Surrogate-model predictions

Within ML-estimated HSE06 hybrid DFT, In on Al's site next to interstitial O in wurtzite AlN (P63mc) (remark: shallow levels aren't counted) is found to have a transition level ε(0/2-) measured from the VBM of 2.98 eV.

Hf on Mo's site next to Nb on Mo's site in 2H-MoS2 (P63/mmc) was studied in ML-estimated HSE06 hybrid DFT (remark: shallow levels aren't counted), where its transition level ε(1-/2-) measured from the VBM equals 0.58 eV.

Ni in an interstitial position paired with Sr replacing C in 4H-SiC was studied in ML-predicted HSE06 hybrid DFT, where its binding energy of the complex (positive means attraction) for (Sr_C–Ni_i) (q = +1) from Sr_C (q = +1) + Ni_i (q = 0) equals 1.5 eV.

Ge replacing Zr paired with Fe replacing Zr in HfZrO4 (Pc, monoclinic) (chemically ordered alloy) was studied in ML-estimated HSE06 hybrid DFT, where its binding energy of the complex (positive means attraction) for (Fe_Zr–Ge_Zr) (q = -4) from Fe_Zr (q = -2) + Ge_Zr (q = -2) equals -0.29 eV.

Within ML-predicted HSE06 hybrid DFT, Be on Hf's site next to C on O's site in HfO2 (Pca21) (remark: shallow levels aren't counted) is found to have a transition level ε(4+/2+) measured down from the CBM of 3.35 eV.

C replacing O paired with Ag replacing Al in sapphire (Al2O3) was studied in ML-HSE06 hybrid DFT (remark: shallow levels aren't counted), where its transition level ε(3+/2+) measured from the VBM equals 1.71 eV.

Fe in an interstitial position paired with Ti replacing Zr in monoclinic ZrO2 (P21/c, monoclinic) was studied in estimated HSE06 hybrid DFT (remark: shallow levels aren't counted), where its transition level ε(0/1-) measured from the VBM equals 4.07 eV.

Within ML-predicted HSE06 hybrid DFT, Te_i migration in In2O3 (Ia-3, cubic) (bixbyite, charge state +2) is found to have a migration barrier of 1.24 eV.

Within surrogate HSE06 hybrid DFT, P replacing Si paired with Ca replacing Si in α-quartz SiO2 is found to have a binding energy of the complex (positive means attraction) for (Ca_Si–P_Si) (q = 0) from Ca_Si (q = -1) + P_Si (q = +1) of 1.89 eV.

The vacancy paired with Pd at a substitutional site in Si was studied in ML-HSE06 hybrid DFT, where its binding energy of the complex (positive means attraction) for (Pd_Si–Va_Si) (q = -1) from Pd_Si (q = 0) + Va_Si (q = -1) equals 3.07 eV.

Se on P's site next to Si on Ga's site in zinc-blende GaP (F-43m) was studied in ML-HSE06 hybrid DFT, where its binding energy of the complex (positive means attraction) for (Se_P–Si_Ga) (q = +2) from Se_P (q = +1) + Si_Ga (q = +1) equals -0.62 eV.

Within ML-r2SCAN meta-GGA, Fe_i migration in Sc2O3 (Ia-3, cubic) (bixbyite, charge state +2) is found to have a migration barrier of 1.28 eV.

Diffusion of the Ta_La-Va_La complex in La2O3 (P-3m1, trigonal) (hexagonal, charge state -1) was studied in ML-r2SCAN meta-GGA, where its migration barrier equals 2.07 eV.

Within surrogate HSE06 hybrid DFT, Ta replacing Zn paired with an O antisite on the Ga site in InGaZnO4 (P2/m, monoclinic) (chemically ordered alloy) (remark: shallow levels aren't counted) is found to have a transition level ε(2+/1+) measured from the VBM of 2.42 eV.

Te migration by the interstitial mechanism in ZnS (F-43m) (zinc-blende, charge 0) was studied in ML-predicted r2SCAN meta-GGA, where its migration barrier equals 0.69 eV.

Mn_i migration in Ge (charge state +1) was studied in estimated HSE06 hybrid DFT, where its migration barrier equals 0.37 eV.